Q: What does ML-r²SCAN+rVV10 give for P4/mmm iron platinum (101) deposited on I4/mmm Mn₂Au(110) (remark: this method failed a lab check)?
A: The W_sep is 3.72 J m-2.

Task: estimate the ML-r²SCAN+rVV10 result for Fm3̄m lanthanum(111) deposited on I4/mmm bismuth oxyselenide (103) (remark: this method failed a lab check).
Answer: W_sep 2.79 J m-2